Crystal & Symmetry & Functional & Result \\
\hline
Sr2Ga2Ge & C2/c & ML-r2SCAN & width of hyperbolic range 0.000 eV \\
Na12GaCl7O4 & R-3m & ML-r2SCAN & hydrostatic bulk modulus 36 GPa \\